Surrogate-model predictions

Calculations on the first-neighbour pair formed by a single P atom replacing Hf and the O monovacancy in monoclinic HfO2 with surrogate HSE06 yield a fixed-charge binding energy (q = -1) of 1.23 eV.
Calculations on the As_Ge-Ta_Ge complex in argutite (GeO2) with surrogate HSE06 yield a binding energy associated with As_Ge(+1) + Ta_Ge(+1) → As_Ge–Ta_Ge(+2) of -0.24 eV.